Approximate values from a learned model for materials that may not exist

| crystal | space group | theory | remark | result |
|---|---|---|---|---|
| Al0.0625Ga0.9375As0.5P0.0625Sb0.4375/InP on In0.875Al0.125P(001) | - | ML-HSE06 with spin–orbit coupling | this method failed a lab check | conduction band step from the first layer to the second layer -0.24 eV |
| TiFeHg<sub>2</sub>C | P-3m1 | ML-DFT (r2SCAN) | - | estimated band gap E<sub>g</sub> 0.00 eV |